Rough figures, taken from calculations and perturbed at random

wurtzite GaN (P63mc), As occupying one N site in the first coordination shell of F substituting for N by approximate HSE06 → (+2/0) level measured from the valence band maximum 1.96 eV
monoclinic ZrO2 (P21/c), C on O's site next to Ca on Zr's site by approximate HSE06 → ε(-2/-4) − E_V 3.54 eV
orthorhombic Si2N2O, vacancy on the Si sublattice and O on the N sublattice side by side by approximate HSE06 (remark: O_N–v_Si can rearrange into a lower defect) → transition level above valence band (-1/-2) 2.99 eV
4H-SiC, O at a site normally held by C as a nearest neighbour of the C vacancy by approximate HSE06 → energy of the +4/+2 transition above the valence band top 0.05 eV